Surrogate-model predictions for materials that may not exist (not first-principles results).

[ML-r²SCAN+rVV10] hexagonal VB2(10-11) on top of orthorhombic MoP2(010): contact potential difference Φ(VB2) − Φ(MoP2) = -0.2 eV
[ML-r²SCAN+rVV10] fcc Pt(111) on top of LaAg2(0001) [P6/mmm], fit 2: contact potential difference Φ(Pt) − Φ(LaAg2) = 2.3 eV